Calculated results with some random noise added

Q: What does approximate HSE06 give for interstitial N beside a F atom occupying an O site in monoclinic HfO2 (remark: F_O–N_i can rearrange into a lower defect)?
A: The charge transition level (+2/0) below the conduction band minimum is 3.39 eV.